Formula, Symmetry, System, Functional, Remark, Result
F₆Mg₂Sr(100) surface, "Pnma, no. 62", -, ML-DFT-r2SCAN, -, IP 8.6 eV
CdNb₄Si, "P4/mcc, no. 124", -, ML-DFT-r2SCAN, -, ρ(300 K) 68 micro-ohm cm
amorphous Sb38Se62, -, -, ML-DFT-r2SCAN, a learned potential made the glass, zero-frequency dielectric constant 28
AuGaIn₂Se₆, "C2/c, no. 15", -, ML-r²SCAN+rVV10, -, predicted Eg 0.5 eV
GaS, R-3m, O on S's site, ML-r²SCAN+rVV10 with HSE06 band edges, further charges may be stable, (0/-) CTL above the VBM 2.2 eV
R3m GeTe(11-20) on I-42d CuInS2(110), -, -, ML-r²SCAN+rVV10 with HSE06 band edges, -, VBO (film − the substrate) 0.8 eV
Ba₁₆Cu₈S₃Te₂₁, "I-42m, no. 121", -, ML-DFT-r2SCAN, -, modulus of rigidity 17 GPa
LaPd3 on CdSe(10-10), -, -, ML-r²SCAN with HSE06 band edges, this method failed a lab check, ΦBn -0.3 eV
amorphous Si₂₈.₂Ta₆.₆O₄₉.₅N₁₅.₆, -, -, an ML model of a learned potential, -, volumetric mass density 3.5 g/cm^3
Fm-3m TaC(100) on Pa-3 PtP2(110), -, -, ML-r²SCAN+rVV10, this method failed a lab check, W_sep 1.8 J m⁻²
V6PdAs, Pm-3, -, ML-DFT (LDA), -, bulk modulus 223 GPa
NaTaO₃/LaAl₀.₂₅Sc₀.₇₅O₃ (substrate: SrTiO₃(001)), -, -, an ML model of a dielectric-dependent hybrid+SOC, this method failed a lab check, CBO (second layer − the first layer) 2.2 eV
Y3ClN, P63/mmc, (10-12) surface, ML-DFT-r2SCAN, -, vacuum work function 3.0 eV
Ca7Mg, Fm-3m, -, ML-DFT-r2SCAN, -, formation energy per atom 0.0 eV per atom
Ga₂GeN₄Zn(102) surface, "I-42m, no. 121", -, ML-r²SCAN+rVV10, -, IP 5.7 eV
Hf₃N₂Pb₂, "R-3m, no. 166", -, ML-DFT-r2SCAN, -, plasma frequency 4.6 eV